Estimated by a model fitted to DFT

At the estimated r2SCAN+rVV10 level, P$\bar{6}$m2 MoC(10$\bar{1}$0)/Fd$\bar{3}$m Mg$_2$GeO$_4$(110) (remark: this method failed a lab check: work of separation) shows a work per unit area to separate the interface into two free surfaces of 1.33 J/m2.
At the estimated r2SCAN+rVV10 level, Pnnm PtGe$_2$(101)/Pm$\bar{3}$m PrHg(110) shows a work per unit area to separate the interface into two free surfaces of 2.28 J/m2.